Surrogate-model predictions

estimated r2SCAN+rVV10 run on La(111)/WB(110) interface (remark: this method has passed no lab check, and failed one on pairs that react) finished: interfacial cleavage energy = 3.12 J/m^2
estimated r2SCAN+rVV10 run on HoS(100)/LaFeO3(100) (remark: this method failed a lab check: work of separation) finished: work of separation (WoS) = 1.55 J/m^2
estimated r2SCAN+rVV10 run on P6/mmm NbB2(11-20) on Fd-3m MgCu2(100) finished: work of separation (WoS) = 2.99 J/m^2
estimated r2SCAN+rVV10 run on Nb2Se3(10-1)/YGa2(0001) finished: work of separation (WoS) = 2.04 J/m^2